These calculated values have been blurred a little, so none is exact

At the approximate HSE06 level, In on Ga's site next to Si on Ga's site in wurtzite GaN (P63mc) shows a binding energy (positive if they attract) (Fermi level at the valence band's top) of 0.46 eV.

At the approximate HSE06 level, a complex of Ti on the Ga site and a Zr atom occupying a Ga site in beta-Ga2O3 (C2/m) shows an energy gain upon Ti_Ga(0) + Zr_Ga(+1) → Ti_Ga–Zr_Ga(+1) of -0.21 eV.

At the approximate HSE06 level, Ca on La's site next to a vacancy of O in rhombohedral LaAlO3 shows a binding energy (positive if they attract) (Ca_La(0) + v_O(+2) → Ca_La–v_O(+2)) of 0.21 eV.

At the approximate HSE06 level, one O atom in an interstitial position adjacent to the O_i defect in monoclinic ZrO2 (P21/c) shows a binding energy for O_i(0) + O_i(+1) → O_i–O_i(+1) of 0.23 eV.

According to approximate HSE06, the first-neighbour pair formed by a single N atom replacing C and the As-on-Si substitution in 4H-SiC has a binding energy with the Fermi level at the valence band's top of -0.95 eV.

At the approximate HSE06 level, Al on Si's site next to Ge on Si's site in diamond cubic Si (Fd-3m) shows a binding energy at E_F = the conduction band's bottom of 0.08 eV.

According to approximate HSE06, Mg at a site normally held by Si adjacent to one C atom in place of a host Si atom in α-quartz SiO2 (P3221) (remark: C_Si–Mg_Si can rearrange into a lower defect) has a charge-conserving binding energy for C_Si(0) + Mg_Si(-2) → C_Si–Mg_Si(-2) of 0.89 eV.

At the approximate HSE06 level, N at an interstitial site with an interstitial N atom as its nearest neighbour in monoclinic HfO2 (remark: N_i–N_i(+6) may not be converged; N_i can rearrange into a lower defect) shows a reaction energy gain for N_i(+3) + N_i(+3) → N_i–N_i(+6) of -1.12 eV.

At the approximate HSE06 level, the nearest-neighbour configuration of an empty O lattice site and Al occupying one Si site in ZrSiO4 (I41/amd) shows a binding energy of the +1 complex of 1.05 eV.

According to approximate HSE06, substitutional O on the N sublattice beside N on the B site in h-BN (P63/mmc) has a binding energy associated with N_B(0) + O_N(0) → N_B–O_N(0) of 3.82 eV.

According to approximate HSE06, the S_As-H_i pair in zinc-blende GaAs has a binding energy in the neutral charge state of 1.98 eV.

According to approximate HSE06, substitutional O on the F site immediately neighbouring an empty F lattice site in fluorite CaF2 has a binding energy (positive if they attract) (Fermi level at the conduction band's bottom) of -0.42 eV.